Machine-learning estimates, not calculations

- cassiterite (SnO₂), interstitial Li atom paired with an interstitial vanadium atom: ML-predicted HSE06 E_b for Liᵢ (q = +1) + vanadiumᵢ (q = 0) + e⁻ -> (Liᵢ-vanadiumᵢ) (q = 0) (positive if bound) 0.43 eV
- rhombohedral LaAlO₃ (space group R3̄c), Zn at the Al position paired with an interstitial Li atom (Zn_Al–Liᵢ): ML-HSE06 E_b for Zn_Al (q = 0) + Liᵢ (q = +1) -> (Zn_Al-Liᵢ) (q = +1) (positive if bound) 0.24 eV
- 2H-WSe2 (space group P63/mmc), Li on W's site next to O on Se's site: surrogate HSE06 (remark: shallow levels aren't counted) (-/2-) defect level above the top of the valence band 0.81 eV
- Cu₂O (space group Pn3̄m), Co interstitial migration, cuprite, 2+ charge state: ML-estimated r²SCAN migration barrier 0.55 eV
- ZnTe (space group F-43m), Bi migration by the interstitial mechanism, zinc-blende, charge +1: surrogate r²SCAN migration barrier 0.94 eV
- C (space group Fd3̄m), Lu interstitial migration, diamond-cubic, 1+ charge state: ML-r²SCAN migration barrier 3.13 eV
- rutile TiO₂, Ga at the O position paired with an interstitial Be atom (Ga_O–Beᵢ): estimated HSE06 (remark: shallow levels aren't counted) (+/0) defect level above the top of the valence band 3.15 eV
- La2O3 (space group P-3m1), Bi migration by the interstitial mechanism, hexagonal, charge +3: surrogate r²SCAN migration barrier 1.41 eV
- cubic Y₂O₃, Cu at the Y position paired with Sn at the Y position (Cu_Y–Sn_Y): ML-estimated HSE06 (remark: shallow levels aren't counted) (2+/+) defect level above the top of the valence band 0.45 eV
- SiC (space group F4̄3m), vacancy-mediated W diffusion on the C sublattice, 3C, 2- charge state: estimated r²SCAN migration barrier 4.5 eV
- baddeleyite-type HfO₂, W at the Hf position paired with an interstitial K atom (W_Hf–Kᵢ): ML-HSE06 E_b for W_Hf (q = -1) + Kᵢ (q = +1) -> (W_Hf-Kᵢ) (q = 0) (positive if bound) 0.58 eV
- CuAu-I ordered In₀.₅Ga₀.₅As (space group P4̄m2), Li at the In position paired with an interstitial Cr atom (Li_In–Crᵢ), modeled as an ordered alloy: ML-predicted HSE06 E_b for neutral pair from neutral constituents (positive if bound) 2.2 eV
- zircon-type HfSiO₄, In at the Si position paired with S at the O position (In_Si–S_O): ML-predicted HSE06 E_b for In_Si (q = -1) + S_O (q = +4) -> (In_Si-S_O) (q = +3) (positive if bound) 3.44 eV
- baddeleyite (ZrO₂), Y at the Zr position paired with an interstitial Cr atom (Y_Zr–Crᵢ): ML-HSE06 (remark: shallow levels aren't counted) (2+/+) defect level above the top of the valence band 2.14 eV
- beta-Ga₂O₃ (space group C2/m), Re at the Ga position paired with an interstitial Li atom (Re_Ga–Liᵢ): ML-predicted HSE06 (remark: shallow levels aren't counted) (4+/3+) defect level above the top of the valence band 1.18 eV
- sinoite (Si₂N₂O), Se at the N position paired with an interstitial H atom (Se_N–Hᵢ): ML-predicted HSE06 E_b for E_F at midgap (positive if bound) 0.71 eV